Machine-learning estimates, not calculations

Q: What does ML-HSE06 give for Zn on Si's site next to interstitial N in silicon?
A: The reaction energy gain for Zn_Si(-1) + N_i(+1) → Zn_Si–N_i(0) is 1.55 eV.

Q: What does surrogate HSE06 give for a complex of Al substituting for Si and an extra Fe atom between lattice sites at nearest-neighbour separation in 4H-SiC?
A: The binding energy with pair and constituents neutral is 2.74 eV.

Q: What does estimated HSE06 give for the Cu_i defect in the first coordination shell of P occupying one Hf site in baddeleyite-type HfO2?
A: The binding energy (positive if they attract) (P_Hf(+1) + Cu_i(+2) → P_Hf–Cu_i(+3)) is 0.49 eV.

Q: What does ML-estimated HSE06 give for the Cd_Ga-Y_Ga pair in wurtzite GaN (P63mc)?
A: The pair binding energy for a Fermi level at mid-gap is 0.01 eV.

Q: What does ML-predicted HSE06 give for the 1NN complex of a single Ta atom replacing B with an extra Ni atom between lattice sites in cubic BN?
A: The binding energy (attraction positive) for Ta_B(+1) + Ni_i(0) → Ta_B–Ni_i(+1) is 1.43 eV.

Q: What does ML-DFT-HSE06 give for an yttrium atom occupying a tungsten lattice site paired with vanadium in an interstitial position in 2H-WS2 (P63/mmc)?
A: The binding energy (positive means attraction) for Y_W′′ + vanadium_i^• -> (Y_W-vanadium_i)′ is 1.47 eV.

Task: estimate the surrogate HSE06 result for Li on the Ge site paired with a Cl atom at an interstitial site in diamond-cubic Ge (Fd-3m).
Answer: binding energy (attraction positive) for Li_Ge(-1) + Cl_i(+1) → Li_Ge–Cl_i(0) 1.72 eV

Task: estimate the ML-HSE06 result for Nb on Al's site next to Te on O's site in θ-Al2O3.
Answer: binding energy (positive if they attract) (Fermi level at the conduction band's bottom) 0.94 eV

Q: What does ML-predicted HSE06 give for a single Fe interstitial immediately neighbouring substitutional Ca on the Zn site in sphalerite ZnTe?
A: The binding energy (positive if they attract) (Ca_Zn(0) + Fe_i(+2) → Ca_Zn–Fe_i(+2)) is 0.2 eV.

Task: estimate the surrogate HSE06 result for titanium at a zirconium site beside aluminum in place of one hafnium atom in Hf0.5Zr0.5O2 in hafnia's polar orthorhombic form, with Hf and Zr in alternate (001) planes.
Answer: binding energy when E_F lies at mid-gap 0.21 eV

Task: estimate the ML-HSE06 result for a complex of substitutional Fe on the Hf site and an extra Si atom between lattice sites at nearest-neighbour separation in zircon-type HfSiO4.
Answer: binding energy of the pair in charge state +2 4.31 eV

Task: estimate the surrogate HSE06 result for Si on Al's site next to interstitial Na in 2H-AlN.
Answer: complex binding energy with E_F at mid-gap -0.55 eV

Task: estimate the ML-HSE06 result for Ca at a site normally held by Sn paired with a single P atom replacing Sn at nearest-neighbour distance in rutile SnO2 (P42/mnm).
Answer: binding energy (positive if they attract) (Fermi level at mid-gap) 1.37 eV

Task: estimate the ML-predicted HSE06 result for the 1NN complex of substitutional Ti on the Ga site with a single Fe atom replacing Ga in β-Ga2O3.
Answer: complex binding energy for total charge 0 0.29 eV

Q: What does estimated HSE06 give for a nearest-neighbor pair of interstitial H and a Nb atom occupying a Cu site in cuprite Cu2O?
A: The binding energy with the Fermi level at mid-gap is 1.14 eV.

Q: What does surrogate HSE06 give for a complex of substitutional Mg on the Zr site and Mo on the Zr sublattice at nearest-neighbour separation in m-ZrO2?
A: The pair binding energy for a Fermi level at mid-gap is 1.06 eV.

Task: estimate the ML-predicted HSE06 result for a nearest-neighbor pair of Zr at a Ca site and substitutional B on the Ca sublattice in fluorite CaF2.
Answer: binding energy (positive if they attract) (B_Ca(0) + Zr_Ca(+1) → B_Ca–Zr_Ca(+1)) 1.55 eV

Q: What does ML-predicted HSE06 give for F substituting for S paired with an Y_Mo substitution in 2H-MoS2 (P63/mmc)?
A: The equilibrium binding energy at mid-gap is 1.68 eV.

Q: What does estimated HSE06 give for the first-neighbour pair formed by Mo occupying one Ga site and a vacancy on the As sublattice in CuAu-I ordered InGaAs2 (an ordered alloy)?
A: The stabilization energy of the pair in Mo_Ga(0) + v_As(+1) → Mo_Ga–v_As(+1) is 0.44 eV.

Q: What does ML-estimated HSE06 give for a nearest-neighbor pair of a chromium interstitial and a nitrogen atom occupying a tellurium site in zinc-blende CdTe?
A: The binding energy associated with N_Te(-1) + Cr_i(+1) → N_Te–Cr_i(0) is 0.69 eV.

Task: estimate the ML-HSE06 result for a complex of substitutional Al on the Y site and one Ta atom in place of a host Y atom at nearest-neighbour separation in C-type Y2O3.
Answer: defect-pair binding energy for Al_Y(-1) + Ta_Y(-1) → Al_Y–Ta_Y(-2) 0.44 eV

Task: estimate the estimated HSE06 result for one N atom in place of a host As atom in the first coordination shell of Li substituting for Al in zinc-blende AlAs.
Answer: binding energy evaluated at the valence band's top 0.64 eV

Q: What does ML-HSE06 give for Be on Ge's site next to I on Si's site in SiGe, ordered as zinc blende (the real alloy is random)?
A: The energy released by the reaction Be_Ge(-2) + I_Si(+1) → Be_Ge–I_Si(-1) is 1.45 eV.

Q: What does ML-HSE06 give for a magnesium atom occupying a gallium site next to manganese on the gallium site in InGaZnO4 (P2/m) (an ordered alloy)?
A: The Fermi-level-dependent binding energy at the valence band's top is 0.39 eV.

Q: What does estimated HSE06 give for Sc on Si's site next to Si on O's site in α-quartz SiO2?
A: The binding energy with the Fermi level at mid-gap is 1.41 eV.

Q: What does ML-estimated HSE06 give for the Na_i defect and a single O vacancy on neighbouring sites in A-type La2O3?
A: The binding energy associated with v_O(0) + Na_i(+1) → v_O–Na_i(+1) is 0.36 eV.

Task: estimate the ML-estimated HSE06 result for Be substituting for La with an extra F atom between lattice sites as its nearest neighbour in rhombohedral LaAlO3 (R-3c).
Answer: binding energy (positive if they attract) (Be_La(-1) + F_i(0) → Be_La–F_i(-1)) 0.91 eV

Q: What does ML-estimated HSE06 give for a complex of a single Li interstitial and the In monovacancy at nearest-neighbour separation in bixbyite In2O3?
A: The energy released by the reaction v_In(+1) + Li_i(+1) → v_In–Li_i(+2) is 0.56 eV.

Task: estimate the estimated HSE06 result for a H interstitial beside Ag at a Ti site in anatase TiO2.
Answer: binding energy at E_F = the conduction band's bottom 0.59 eV

Task: estimate the ML-predicted HSE06 result for Y substituting for Zr as a nearest neighbour of Nb on the Si sublattice in ZrSiO4 (I41/amd).
Answer: stabilization energy of the pair in Nb_Si(+1) + Y_Zr(0) → Nb_Si–Y_Zr(+1) 0.17 eV

Q: What does ML-predicted HSE06 give for O on Se's site next to a vacancy of Zn in zinc-blende ZnSe?
A: The binding energy evaluated at mid-gap is 0.36 eV.